Machine-learning estimates, not calculations

Formula & System & Method & Binding energy (positive if they attract) (Ba_C(+1) + Sn_Si(0) → Ba_C–Sn_Si(+1)) [eV] \\
\hline
4H-SiC & single Sn atom replacing Si with Ba substituting for C as its nearest neighbour & ML-predicted HSE06 & 0.56 \\